# Learned estimates of DFT results for materials that may not exist

At the ML-r²SCAN with HSE06's shift level, amorphous Al88Nb12 oxide (remark: a learned potential made the glass; this method failed a lab check) shows a predicted optical band gap E_g from the Tauc plot of 4.5 eV.
According to ML-r²SCAN with HSE06's shift, a-Hf₂₆.₁La₄.₉Y₃.₈O₆₅.₂ (remark: a learned potential made the glass; this method failed a lab check) has a predicted optical band gap E_g from the Tauc plot of 5.5 eV.
According to ML-r²SCAN with HSE06's shift, amorphous germanium-antimony-sulfur (20 at.% Ge, 47 at.% Sb and 33 at.% S) (remark: a learned potential made the glass; this method failed a lab check) has a predicted optical band gap E_g from the Tauc plot of 0.4 eV.
At the ML-r²SCAN with HSE06's shift level, amorphous Ti77Sr15Mo8 oxide (remark: a learned potential made the glass; this method failed a lab check) shows a predicted optical band gap E_g from the Tauc plot of 4.1 eV.